Formula  Functional  Remark  n-type barrier height [eV]
interface between Mo3Si and AlGaN2(0001)  ML-r2SCAN with HSE06 band edges  this method failed a lab check  1.60
Rh2Sb on diamond(001)  ML-r2SCAN with HSE06 band edges  this method failed a lab check  4.43